Estimates from a network trained on simulations for materials that may not exist (not calculations)

## amorphous Ca69Hf21Al6Pd4
ML-DFT-r2SCAN results
remark: a learned potential made the glass; the modulus is about 15% above a fully relaxed glass's
Young's modulus: 23 GPa

## Ga3V4Nb (010) surface (space group Cmmm, No. 65)
ML-RPBE results
adsorption energy of S by RPBE: -2.3 eV

## vanadium disulfide/single-layer gallium telluride contact
ML-r2SCAN+rVV10 results
unrelaxed work of separation: 0.3 J/m²

## PdCoO2(01-12) contact to thorium(IV) phosphide (100)
ML-r2SCAN+rVV10 with HSE06 band edges results
remark: this method failed a lab check
electron barrier: 0.1 eV

## RaHgSr2F8 (001) surface (space group I4/mmm, No. 139)
ML-DFT-r2SCAN results
ionization potential: 7.3 eV

## Hf3Mg on amorphous HfO2 with 2 O/nm² between them
ML-DFT-r2SCAN results
remark: a learned potential made the glass
unrelaxed work of separation: 3.4 J/m²

## Al3TeS2Cl3 (space group Pnnm), Al vacancy
ML-DFT-HSE06 results
remark: further charges may be stable
transition level above valence band (+1/0): 1.0 eV

## amorphous 66.7SnO2-17.3In2O3-16Ga2O3 (mol%)
ML-DFT-r2SCAN results
remark: a learned potential made the glass
static dielectric constant: 14

## AlMo5C2 (103) surface (space group Immm, No. 71)
ML-DFT-r2SCAN results
work function: 4.5 eV

## palladium(110) contact to zinc antimonate (100), fit 2
ML-r2SCAN+rVV10 with HSE06 band edges results
remark: this method failed a lab check
electron barrier: 0.2 eV

## amorphous 56.5SiO2-17.6Al2O3-25.9TiO2 (mol%)
ML-r2SCAN+rVV10 results
remark: a learned potential made the glass
density: 2.7 g/cm³

## RbErO2(0001)/copper gallium sulfide (101)
ML-r2SCAN+rVV10 with HSE06 band edges results
remark: 4f levels left out
valence offset (film less substrate): 1.3 eV

## Nb12Ge3Sb2Se28 (11-20) surface (space group P321, No. 150)
ML-RPBE results
adsorption energy of O by RPBE: -0.6 eV

## monoclinic gallium oxide (100)/barium oxide (100) stack
ML-r2SCAN+rVV10 results
remark: this method failed a lab check
work of separation: 0.9 J/m²

## Au2CaBr4Cl4 (space group I422, No. 97)
ML-DFT-r2SCAN results
remark: without LO-TO splitting
highest zone-center phonon: 330 cm-1

## amorphous 60Nb2O5-40Al2O3 (mol%)
ML-r2SCAN+rVV10 results
remark: a learned potential made the glass
formation energy: -3.0 eV/atom

## a-Hf0.73Zr0.27O0.8N0.8
ML-r2SCAN+rVV10 results
remark: a learned potential made the glass
formation energy: -2.7 eV/atom

## Ta2NiMg2O8 (space group C2/m, No. 12)
ML-DFT-r2SCAN results
hole mass: 5 m_e

## a-B45N19H36 (ρ = 1.966 g/cm³)
ML-r2SCAN+rVV10 results
remark: a learned potential made the glass
formation energy: -0.3 eV/atom

## SnNi2Se2 (space group I4/mmm, No. 139)
ML-r2SCAN+rVV10 results
bulk modulus: 66 GPa

## palladium(111) on top of tungsten carbide-type tantalum nitride (10−10)
ML-r2SCAN+rVV10 results
remark: this method failed a lab check
work of separation: 2.5 J/m²

## Ga2Na3KI2O12 (space group P1, No. 1), pair of I_K and K_I antisite defects, charge: 0
ML-DFT-r2SCAN results
energy to exchange two nearby atoms: 4.7 eV

## ruthenium(0001) on top of zinc aluminate (001)
ML-r2SCAN+rVV10 results
remark: this method failed a lab check
work of separation: 1.2 J/m²

## zirconium diarsenide (110) surface (space group Pnnm, No. 58)
an ML model of the study of adsorption in HSE06+D4 (starting from r2SCAN's structures) results
adsorption energy of O by HSE06+D4: -0.7 eV

## MnTe2 homobilayer
ML-r2SCAN+rVV10 results
remark: this method failed a lab check
work of separation: 0.38 J/m²

## junction between Al0.8125Ga0.1875P and germanium, (001) orientation, at the in-plane lattice constant of GaAs
ML-HSE06 with spin–orbit coupling results
remark: this method failed a lab check
hole barrier from the first layer into the second: -1.4 eV

## zirconium (space group P6/mmm, No. 191), dilute Co impurity
ML-DFT-r2SCAN results
heat of solution from its element: 0.9 eV

## gold, dilute Ni impurity
ML-DFT-r2SCAN results
heat of solution from its element: 0.5 eV

## Mg4Ca4SrBa3Sb4P4 (space group P-1, No. 2)
ML-r2SCAN+rVV10 results
remark: without LO-TO splitting
highest zone-center phonon: 338 cm-1

## a-Ge34Sb9Ga8Se49
ML-DFT-HSE06 results
remark: a learned potential made the glass
estimated gap without tail states: 1.8 eV

## cesium fluoride (100)/chromium(100) stack
ML-r2SCAN+rVV10 results
remark: this method failed a lab check
work of separation: 0.8 J/m²

## SrPd6Si6 (space group Ibam)
ML-DFT-r2SCAN results
formation energy: -0.6 eV/atom